TaIn2 (space group #191), (0001) surface plane; ML-DFT (r2SCAN); work function Φ: 4.18 eV
Al2SbAsO8 (space group #12); ML-r2SCAN+U; heat of formation: -2.28 eV per atom
TiVOC (space group #164), (10-10) surface plane; ML-DFT (r2SCAN); work function Φ: 3.65 eV
CoAl2AsS2 (space group #119); ML-DFT (r2SCAN) (remark: without LO-TO splitting); ω_max(Γ): 455 cm-1